Task: estimate the ML-r2SCAN+rVV10 result for a-Ga2O3–In2O3–ZnO (70.1 mol% Ga2O3, 16.8 mol% In2O3, 13.1 mol% ZnO) (remark: a learned potential made the glass).
Answer: formation energy per atom -1.9 eV atom⁻¹